These calculated values have been blurred a little, so none is exact.

The approximate HSE06 hybrid DFT functional places the migration barrier for 3D percolation for As diffusing interstitially in yttrium oxide Y2O3 (No. 206, bixbyite, charge state -1) at 1.4 eV.
For V(Ta)-mediated Cu(Ta) diffusion in Ta (No. 229, bcc), approximate r2SCAN meta-GGA gives the migration barrier for 3D percolation as 0.34 eV.
The value we adopt for the approximate r2SCAN meta-GGA migration barrier along [1 -1 0] of F diffusing interstitially in titanium oxide TiO2 (No. 136, rutile, charge state +1) (remark: At the highest saddle the closed shell isn't the lowest electronic state) is about 2.16 eV.
Approximate r2SCAN meta-GGA predicts the migration barrier for 3D percolation for H migration by the interstitial mechanism in Al2O3 (R-3c, corundum, charge +1) to be about 0.66 eV.
The entry for S diffusing interstitially in zirconium oxide ZrO2 (No. 14, monoclinic, charge state -2) (remark: r2SCAN's barrier changed by +0.90 eV from the smaller supercell to the larger, so it may not be converged in the cell's size; The r2SCAN search in 240 sites also met a path whose top is at only about 1.1 eV) records the approximate HSE06 hybrid DFT migration energy in the (1 0 0) plane as 1.50 eV.
System: Ti diffusing interstitially in GeO2 (No. 136, rutile, charge state +2) (remark: At the highest saddle the closed shell isn't the lowest electronic state); functional: approximate HSE06 hybrid DFT; migration barrier along [0 0 1]: 1.96 eV.
In the approximate r2SCAN meta-GGA description of N diffusing interstitially in lanthanum oxide La2O3 (No. 164, hexagonal, charge state -3), the migration energy in the (0 0 1) plane is 0.9 eV.
For Mo diffusing interstitially in calcium fluoride CaF2 (No. 225, fluorite-type, charge state +2) (remark: r2SCAN's barrier changed by -0.50 eV from the smaller supercell to the larger, so it may not be converged in the cell's size; The program warned of excitonic_instability at the lowest form or on the highest hop, so an electronic state may not be the lowest; At the highest saddle the closed shell isn't the lowest electronic state; If the spin changes on the way, to 2 unpaired electrons, the barrier in r2SCAN in the smaller cell could be as low as 3.77 eV; If the spin changes on the way, to 4 unpaired electrons, the barrier in r2SCAN could be as low as 2.74 eV; If the spin changes on the way, to 4 unpaired electrons, the barrier in HSE06 could be as low as 2.74 eV), approximate HSE06 hybrid DFT gives the migration barrier for 3D percolation as 3.78 eV.
For V(P)-mediated As(P) diffusion in gallium phosphide GaP (charge state -1), we find the approximate r2SCAN meta-GGA migration barrier for 3D percolation to be 2.6 eV.
Approximate r2SCAN meta-GGA predicts the migration barrier for 3D percolation for Br migration by the interstitial mechanism in ZnTe (F-43m, zinc-blende, charge -1) to be about 0.65 eV.
When vanadium diffusing interstitially in GeO2 (No. 152, α-quartz, charge state +2, unpaired electrons: 3) is treated with approximate HSE06 hybrid DFT, the migration barrier along [0 0 1] is 0.59 eV.
For the migration barrier for 3D percolation for K diffusing interstitially in Si (charge state +1), the approximate HSE06 hybrid DFT value is about 1.34 eV.
Checked the approximate HSE06 hybrid DFT migration barrier along [0 0 1] for Ru migration by the interstitial mechanism in HfSiO4 (I41/amd, zircon-type, charge +1, unpaired electrons: 1) (remark: If the spin changes on the way, to 3 unpaired electrons, the barrier in r2SCAN could be as low as 1.05 eV; If the spin changes on the way, to 3 unpaired electrons, the barrier in HSE06 could be as low as 1.08 eV) and got about 1.35 eV.
